ML estimates for known or invented materials (not calculations):

Formula  Symmetry  Case  Method  Remark  Result
Ibam SiS2(100) on Fm-3m Ba2MgWO6(110)  -  -  ML-r2SCAN+rVV10 with HSE06 band edges  -  VBO (film relative to the substrate) 0.13 eV
interface of Al0.0625Ga0.9375P0.625Sb0.375 with InAlP (In content 81.25%), (001) orientation, at the in-plane lattice constant of InP  -  -  ML-HSE06 + SOC  this method failed a lab check  VBO (first layer relative to the second layer) 0.76 eV
Fm-3m Rb2O(100) on F-43m BeSe(100)  -  -  ML-r2SCAN+rVV10 with HSE06 band edges  -  VBO (film relative to the substrate) 2.18 eV
Al6Pd7Ga16  No. 225  neutral palladium vacancy (VPd), Pd-rich growth conditions  ML-r²SCAN  -  defect formation enthalpy ΔHf 1.33 eV
RaAg2SiS4  No. 23  -  ML-r²SCAN  -  hole effective mass mh* 0.53 m_e
Sn in W at 800 K  -  -  ML-r²SCAN  -  Gibbs free energy of grain boundary segregation -1.52 eV
Bi2ZnZrO6  P-3m1  -  ML-HSE06  -  estimated Eg 3.11 eV
Rb3In9As3HS20  No. 2  -  ML-r2SCAN+rVV10  -  shear modulus G 12.8 GPa